Estimates for ideal, clean interfaces

- tetragonal PdHg(101)/hexagonal YCu₅(101̄0) stack: ML-predicted r²SCAN+rVV10 work of separation W_sep 2.67 J m-2
- hexagonal ScTe(101̄3)/cubic CoAl(100) stack: ML-predicted r²SCAN+rVV10 work of separation W_sep 3.98 J m-2
- Ir(001)/ZrN(110) (rock salt structure) interface: ML-predicted r²SCAN+rVV10 (remark: this method has passed no lab check, and failed one on pairs that react) work of separation W_sep 4.78 J m-2
- cubic ScAl₃(110)/tetragonal Ti₂N(111) stack: ML-predicted r²SCAN+rVV10 work of separation W_sep 2.78 J m-2
- fcc Cu(111)/C15 ZrW₂(111) stack: ML-predicted r²SCAN+rVV10 work of separation W_sep 4.15 J m-2
- orthorhombic Ca₃GeO(011)/trigonal SnSe₂(0001) stack: ML-predicted r²SCAN+rVV10 work of separation W_sep 1.67 J m-2
- P63/mmc Zr(10-11) on Pnma LaScO3(100): ML-predicted r²SCAN+rVV10 (remark: this method failed a lab check: work of separation) work of separation W_sep 2.14 J m-2
- hexagonal Pd₂Si(0001)/cubic KBr(100) stack: ML-predicted r²SCAN+rVV10 (remark: this method failed a lab check: work of separation) work of separation W_sep 0.48 J m-2
- hexagonal HfB₂(101̄1)/cubic SrTiO₃(110) stack: ML-predicted r²SCAN+rVV10 (remark: this method failed a lab check: work of separation) work of separation W_sep 1.78 J m-2
- orthorhombic NiGe(101)/fcc Ac(100) stack: ML-predicted r²SCAN+rVV10 work of separation W_sep 2.7 J m-2
- bcc Ta(100)/TaN(112̄0) [P6̄2m] stack: ML-predicted r²SCAN+rVV10 work of separation W_sep 4.12 J m-2
- hexagonal Hf(101̄1)/hexagonal SrAg₅(0001) stack: ML-predicted r²SCAN+rVV10 work of separation W_sep 2.73 J m-2
- hexagonal VB₂(101̄2)/cubic TmAu(110) stack: ML-predicted r²SCAN+rVV10 work of separation W_sep 3.19 J m-2
- Na(110)/Nb₂O₅(111) (B-type pentoxide structure) interface: ML-predicted r²SCAN+rVV10 (remark: this method failed a lab check: a work of adhesion's change between two substrates) work of separation W_sep 1.34 J m-2
- Sr(111)/La₂O₃(0001) (A-type sesquioxide structure) interface: ML-predicted r²SCAN+rVV10 (remark: this method failed a lab check: a work of adhesion's change between two substrates) work of separation W_sep 0.71 J m-2
- TaN(101̄1) [P6̄m2]/spinel Co₃O₄(110) stack: ML-predicted r²SCAN+rVV10 (remark: this method failed a lab check: work of separation) work of separation W_sep 4.18 J m-2
- P-3m1 Sb2Te(0001) on R-3 CrCl3(0001): ML-predicted r²SCAN+rVV10 (remark: this method failed a lab check: work of separation) work of separation W_sep 0.24 J m-2
- Pm-3m TbMg(111) on Pnma SrCaSn(100): ML-predicted r²SCAN+rVV10 (remark: this method failed a lab check: work of separation) work of separation W_sep 1.34 J m-2
- orthorhombic PtSi(100)/trigonal BaMg₂Sb₂(101̄1) stack: ML-predicted r²SCAN+rVV10 (remark: this method failed a lab check: work of separation) work of separation W_sep 1.31 J m-2
- WC-type MoP(101̄1)/tetragonal ScVO₄(100) stack: ML-predicted r²SCAN+rVV10 (remark: this method failed a lab check: work of separation) work of separation W_sep 1.08 J m-2
- Cmcm CaAg(010) on P63/mmc Cd(10-11): ML-predicted r²SCAN+rVV10 work of separation W_sep 1.53 J m-2
- cubic Fe(110)/pyrite-type CuS₂(100) stack: ML-predicted r²SCAN+rVV10 work of separation W_sep 2.78 J m-2
- ferroelectric orthorhombic ZrO₂(100)/scheelite-type HfGeO₄(001) stack: ML-predicted r²SCAN+rVV10 work of separation W_sep 2.55 J m-2
- P6/mmm LaCu2(10-11) on P63/mmc BN(0001): ML-predicted r²SCAN+rVV10 (remark: this method failed a lab check: work of separation) work of separation W_sep 0.39 J m-2